{"formula": "Sr3TiO5", "sg": "Pmmn", "case": "(011) surface, from the bulk band edges", "xc": "ML-HSE06", "ionisation energy [eV]": 5.04}
{"formula": "(010)-oriented In2AlAs3 surface", "sg": "Pmn2_1", "xc": "an ML model of the study of adsorption in HSE06 (starting from r2SCAN's structures)", "energy of hydrogen adsorption with the Heyd–Scuseria–Ernzerhof (HSE06) functional [eV]": 0.61}
{"formula": "Cmcm ZrGe2(010) on I4/mcm Cr5B3(112)", "xc": "ML-r2SCAN+rVV10", "remark": "this method failed a lab check", "work of separation per unit area [J/m²]": 4.37}
{"formula": "glassy 80.4SiO2-13.8BaO-4.2Nb2O5-1.6Ga2O3 (mol%)", "xc": "ML-r2SCAN with HSE06's shift", "remark": "a learned potential made the glass; this method failed a lab check", "estimated E_Tauc [eV]": 4.94}
{"formula": "ScB35N5", "sg": "P1", "xc": "ML-r²SCAN", "plasma energy [eV]": 1.32}
{"formula": "(11-20)-oriented PtGa surface", "sg": "P6_3/mmc", "xc": "ML-RPBE", "CO adsorption energy (RPBE) [eV]": -0.76}
{"formula": "4H-SiC with a Ti0.6Zn0.4O1.6 overlayer", "xc": "ML-r2SCAN with hybrid band edges", "remark": "a learned potential made the glass; this method failed a lab check", "conduction band offset (Ti0.6Zn0.4O1.6 minus 4H-SiC) [eV]": -0.18}
{"formula": "glassy Ga5Te85Se10", "xc": "ML-r2SCAN+rVV10", "remark": "a learned potential made the glass", "gravimetric density [g/cc]": 5.59}
{"formula": "Y2In/Ge(100) Schottky contact", "xc": "ML-r²SCAN", "specific interfacial energy [J/m²]": -1.37}
{"formula": "(010)-oriented Pa2S3 surface", "sg": "Pnma", "xc": "ML-r²SCAN", "electron work function [eV]": 3.66}
{"formula": "CoIn2AlO6", "sg": "Amm2", "xc": "ML-r2SCAN and HSE06", "static relative permittivity": 12.0}
{"formula": "Li(110) on MoSi2(101) (molybdenum disilicide structure)", "xc": "ML-r2SCAN+rVV10", "remark": "this method failed a lab check", "interface separation energy [J/m²]": 2.38}
{"formula": "SrLaAu3", "sg": "Cmcm", "xc": "ML-r²SCAN", "shear elastic modulus [GPa]": 17.6}
{"formula": "Nb2P4O15", "sg": "P21", "xc": "ML-r²SCAN", "B_0 [GPa]": 46.8}
{"formula": "ZrBi7O", "sg": "I-4m2", "xc": "ML-PBEsol", "B_0 [GPa]": 38.6}
{"formula": "Hf8C2Ag3", "sg": "C2/m", "case": "(20-1) surface", "xc": "an ML model of the study of adsorption in HSE06 (starting from r2SCAN's structures)", "energy of hydrogen adsorption with the Heyd–Scuseria–Ernzerhof (HSE06) functional [eV]": -1.22}
{"formula": "amorphous Sn38In32Zn30 oxide", "xc": "ML-r²SCAN", "remark": "a learned potential made the glass", "total dielectric constant (electronic + ionic)": 15.2}
{"formula": "GdB2O4Cl", "sg": "P-1", "xc": "ML-r²SCAN", "effective mass (holes) [m0]": 2.82}
{"formula": "SrCo5MnO12", "sg": "P6_3/mcm", "xc": "ML-HSE06", "estimated bandgap [eV]": 2.69}
{"formula": "Cu(111) on Mo2C(111) (ζ-Fe2N structure)", "xc": "ML-r2SCAN+rVV10", "remark": "this method failed a lab check", "interface separation energy [J/m²]": 3.10}
{"formula": "(11-1)-oriented Ti3NbGe2 surface", "sg": "Pm", "xc": "ML-r²SCAN", "electron work function [eV]": 4.01}
{"formula": "2L-P2Te2Se", "xc": "ML-r2SCAN+rVV10", "remark": "this method failed a lab check", "separation energy per unit area [J/m²]": 0.330}
{"formula": "YMg2Ag4Zn", "sg": "C2/m", "xc": "ML-r²SCAN", "plasma energy [eV]": 5.36}
{"formula": "Tl2Cu2NpS4", "sg": "P222_1", "xc": "ML-HSE06", "optical permittivity ε_opt": 8.0}